These calculated values have been blurred a little, so none is exact

Calculations on a nearest-neighbor pair of Ti substituting for Hf and a N atom occupying an O site in monoclinic HfO2 with approximate HSE06 (remark: the host may rearrange around N_O–Ti_Hf(+5); N_O(+5) may not be converged) yield a charge-conserving binding energy for N_O(+5) + Ti_Hf(0) → N_O–Ti_Hf(+5) of 1.41 eV.